Estimates for ideal, clean interfaces

crystal  method  remark  work of separation [J m-2]
Pm-3m TbZn(100)/P6$_{3}$/mmc Ti$_{2}$InN(0001) stack  ML-r2SCAN+rVV10  -  3.48
Pm-3m RuAl(110)/Fm-3m ErAs(100) stack  ML-r2SCAN+rVV10  -  2.37
P3$_{1}$21 IrGe$_{4}$(0001)/Im-3m Ta(111) stack  ML-r2SCAN+rVV10  -  4.27
Fm-3m InTe(100) on I-42d CuInTe2(001)  ML-r2SCAN+rVV10  this method failed a lab check: work of separation  0.65
Pbam Y4C5(010) on P4/mbm Ta3B2(110)  ML-r2SCAN+rVV10  -  3.5
P6$_{3}$/mmc La(0001)/P4/mmm MnGa(001) stack  ML-r2SCAN+rVV10  -  2.64
Pm-3m Ti$_{3}$AlN(110)/Fm-3m KH(100) stack  ML-r2SCAN+rVV10  this method failed a lab check: work of separation  1.28
P-6m2 WC(10-10)/Pm-3m NdHg(100) stack  ML-r2SCAN+rVV10  -  3.5
P63/mmc Hf3Al3C5(0001) on Fd-3m YNi2(111)  ML-r2SCAN+rVV10  -  2.91
Fm-3m K$_{2}$O(110)/P4/nmm LaCuOSe(100) stack  ML-r2SCAN+rVV10  -  1.04
I4/mmm WSi$_{2}$(110)/Fm-3m Co$_{2}$MnAl(111) stack  ML-r2SCAN+rVV10  -  4.36
Pm-3m LiTl(110) on Fm-3m Co2MnSi(111)  ML-r2SCAN+rVV10  -  2.48
Fm-3m Ca(100)/F-43m GaP(100) stack  ML-r2SCAN+rVV10  this method failed a lab check: work of separation  3.45
I4/mcm Mo$_{2}$B(001)/I4/mmm In(001) stack  ML-r2SCAN+rVV10  -  2.54
Ce(111) on SrSnO3(001) (orthorhombic perovskite structure)  ML-r2SCAN+rVV10  this method failed a lab check: a work of adhesion's change between two substrates  3.66
F-43m ScPtSb(110) on F-43m BP(110)  ML-r2SCAN+rVV10  -  1.89
P4/mmm TaRu(101)/P3$_{1}$21 GeO$_{2}$(10-11) stack  ML-r2SCAN+rVV10  this method failed a lab check: work of separation  2.79
Fd-3m PrMg$_{2}$(111)/Fm-3m Co$_{2}$MnSn(110) stack  ML-r2SCAN+rVV10  -  2.63
Pm-3m LaZn(110) on I-42d ZnGeP2(100)  ML-r2SCAN+rVV10  this method failed a lab check: work of separation  2.31
Im-3m V(111)/Fm-3m Cu(100) stack  ML-r2SCAN+rVV10  -  3.64
P4$_{2}$/mnm IrO$_{2}$(110)/P4/mbm KAlF$_{4}$(001) stack  ML-r2SCAN+rVV10  this method failed a lab check: work of separation  0.21
P4/mmm PdHg(101)/Fm-3m Ca(111) stack  ML-r2SCAN+rVV10  -  2.11
Pm-3m SrMg(110)/Pnma CaZrO$_{3}$(010) stack  ML-r2SCAN+rVV10  this method failed a lab check: work of separation  0.98
Fm-3m LaMg$_{3}$(111)/Fm-3m CeO$_{2}$(111) stack  ML-r2SCAN+rVV10  this method failed a lab check: work of separation  2.06